TaRu contact on Ge(111) | ML-r²SCAN with HSE06 band edges (remark: this method failed a lab check) | n-type Schottky barrier 0.61 eV
ScAu contact on Ga₂AsP(110) | ML-r²SCAN with HSE06 band edges (remark: this method failed a lab check) | n-type Schottky barrier 0.89 eV
Nb₂Se₃ contact on Si(100), with Ir segregation | ML-r²SCAN with HSE06 band edges (remark: this method failed a lab check) | n-type Schottky barrier 0.54 eV
Zr₂Cu contact on diamond(111) | ML-r²SCAN with HSE06 band edges (remark: this method failed a lab check) | n-type Schottky barrier 4.05 eV
YCu₅ contact on 6H-SiC(0001) | ML-r²SCAN with HSE06 band edges (remark: this method failed a lab check) | n-type Schottky barrier 1.16 eV
Hf₂Si contact on ZnO(0001̄) | ML-r²SCAN with HSE06 band edges (remark: this method failed a lab check) | n-type Schottky barrier 0.08 eV
Nb3Pt on SiGe(110) | ML-r²SCAN with HSE06 band edges (remark: this method failed a lab check) | n-type Schottky barrier 0.61 eV
TaV₂ contact on SiGe(100) | ML-r²SCAN with HSE06 band edges (remark: this method failed a lab check) | n-type Schottky barrier 0.61 eV